Learned estimates of DFT results for real and hypothetical materials

[ML-r²SCAN] Ag2Mg2Zn3 [C2/m, monoclinic]: plasma frequency = 7.14 eV
[ML-r²SCAN] O3Ni [P42/mnm]: plasma frequency = 2.22 eV
[ML-r²SCAN] AgBa2Sn7 [P-4m2, tetragonal]: plasma frequency = 4.46 eV
[ML-r²SCAN] Gd2InNb2Ru3 [Cm, monoclinic]: plasma frequency = 2.70 eV
[ML-r2SCAN, from the Fermi surface] AlMg8Ni2SnZn2 [I-4m2, tetragonal]: mean plasma energy ħω_p = 4.35 eV
[ML-r2SCAN+rVV10] ZrTiSbAs [P63mc]: plasma frequency = 2.30 eV
[ML-r²SCAN] HfPd4Sc3 [R-3m, rhombohedral]: plasma frequency = 5.32 eV
[ML-r²SCAN] AlMg4Sr5 [P4/mmm, tetragonal]: plasma frequency = 4.05 eV
[ML-r²SCAN] BaHf5La15Mg3 [P4/mmm, tetragonal]: plasma frequency = 2.32 eV
[ML-r²SCAN] MoPtRhRu [P21/m, monoclinic]: plasma frequency = 4.84 eV
[ML-r²SCAN] Al13Mn4Ni4 [F-43m, cubic]: plasma frequency = 1.73 eV
[ML-r²SCAN] Si2Ni6Ge2Pd [I-43m]: plasma frequency = 3.39 eV
[ML-r²SCAN] C2NbY2 [C2/m, monoclinic]: plasma frequency = 2.43 eV
[ML-r2SCAN+rVV10] Sr2SnBiTe5 [Cmc21]: plasma frequency = 1.83 eV
[ML-r²SCAN] Ni6Pt5Cu [Immm]: plasma frequency = 5.37 eV
[ML-r²SCAN] La2Ru3Au [I4mm]: plasma frequency = 3.03 eV
[ML-r²SCAN] Al2OV3 [Cmmm, orthorhombic]: plasma frequency = 2.44 eV
[ML-r²SCAN] MoNb2Ti3 [P4/mmm, tetragonal]: plasma frequency = 5.04 eV
[ML-r²SCAN] AlCo16La3Sc3Zn [P-1, triclinic]: plasma frequency = 2.27 eV
[ML-r²SCAN] As2MnNa3 [Cm, monoclinic]: plasma frequency = 1.45 eV
[ML-r²SCAN] La2Au4Ga3W [P-4m2]: plasma frequency = 3.32 eV
[ML-r²SCAN] Fe8Co11Ge4 [P-42m]: plasma frequency = 5.14 eV
[ML-r²SCAN] CrGe3La2Re4 [P-4m2, tetragonal]: plasma frequency = 2.42 eV
[ML-r2SCAN+rVV10] Mo2Se6Ta [C2/m, monoclinic]: plasma frequency = 1.62 eV